At the ML-r2SCAN level, Sr4SiP4 (P4_2/nmc) (temp. 300 K) shows a median phonon MFP for thermal transport of 86 nm. According to ML-r²SCAN+U, Ba5Ac2Cu2O11 (I-42d) (at 300 K) has a median phonon MFP for thermal transport of 20.0 nm. According to ML-r2SCAN, Li3PSe4 (Pmn2_1) (temp. 300 K) has a median phonon MFP for thermal transport of 44 nm. According to ML-r2SCAN, Ba2CaMg2As2F4 (I4/mmm) (temp. 300 K) has a median phonon MFP for thermal transport of 14.5 nm. At the ML-r2SCAN level, Dy3CrS6 (Pnnm) (at 300 K) shows a median phonon MFP for thermal transport of 24.4 nm. According to ML-r²SCAN+rVV10, ordered Gd2Te2.5S0.5 (C2/m) (temp. 300 K) has a median phonon MFP for thermal transport of 21.6 nm. At the ML-r²SCAN+rVV10 level, the bismuth indium telluride BiIn2Te4 (P4/nnc) (temp. 300 K) shows a median phonon MFP for thermal transport of 47 nm. At the ML-r2SCAN level, the strontium niobium fluoride SrNbF7 (P2_1/m) (temp. 300 K) shows a median phonon MFP for thermal transport of 2.12 nm. According to ML-r2SCAN, SmSrPO (R-3m) (temp. 300 K) has a median phonon MFP for thermal transport of 38 nm. At the ML-r2SCAN level, BaLaO(BO3) (Pnma) (temp. 300 K) shows a median phonon MFP for thermal transport of 13.5 nm. At the ML-r²SCAN+U level, Sr3V(BSe3)3 (R-3) (temp. 300 K) shows a median phonon MFP for thermal transport of 12.2 nm. According to ML-r2SCAN, the barium titanium oxide BaTi2O5 (C2) (temp. 300 K) has a median phonon MFP for thermal transport of 23.0 nm. At the ML-r²SCAN+U level, Ba2KMnI4 (P21/m) (at 300 K) shows a median phonon MFP for thermal transport of 10.2 nm. According to ML-r2SCAN, Na2CuAsS4 (Pc) (temp. 300 K) has a median phonon MFP for thermal transport of 13.5 nm. At the ML-r2SCAN level, TaO(PO4) (P4/n) (at 300 K) shows a median phonon MFP for thermal transport of 38 nm. At the ML-r²SCAN+rVV10 level, B2TeSb (I-42d) (temp. 300 K) shows a median phonon MFP for thermal transport of 284 nm.